Surrogate-model predictions

hafnon (HfSiO4), pair made of Ga replacing Si and Fe replacing Hf | surrogate hybrid DFT (HSE06) | binding energy (positive if they attract) (Fe_Hf(0) + Ga_Si(-1) → Fe_Hf–Ga_Si(-1)) 0.35 eV
tungstenite (WS2) in P63/mmc, #194, pair made of Cd replacing W and C replacing W | ML-estimated hybrid DFT (HSE06) | binding energy (positive if they attract) (between neutral defects) 1.06 eV
GaN, pair made of interstitial Cl and Y replacing Ga | estimated hybrid DFT (HSE06) | binding energy (positive if they attract) (between neutral defects) 0.47 eV
2H-WSe2, pair made of interstitial N and B replacing W | ML-hybrid DFT (HSE06) | binding energy (positive if they attract) (between neutral defects) 2.63 eV